A fitted model's guesses (not first-principles results)

Q: What does ML-r²SCAN+rVV10 give for glassy magnesium boron strontium oxide (Mg₀.₃₉B₀.₃₁Sr₀.₃O₁.₁₅₅) (remark: a learned potential made the glass)?
A: The avg. CN of cations is 4.84.

Q: What does ML-r²SCAN+rVV10 give for amorphous Ge58Zn23Sn19 oxide (remark: a learned potential made the glass)?
A: The avg. CN of cations is 4.64.

Q: What does ML-r²SCAN+rVV10 give for glassy Si₂₈.₉Zr₇.₇O₄₃.₇N₁₉.₇ (remark: a learned potential made the glass)?
A: The avg. CN of cations is 4.32.

Task: estimate the ML-r²SCAN+rVV10 result for glassy hafnium phosphorus oxide (Hf₀.₅₁P₀.₄₉O₂.₂₄₅) (remark: a learned potential made the glass).
Answer: avg. CN of cations 5.07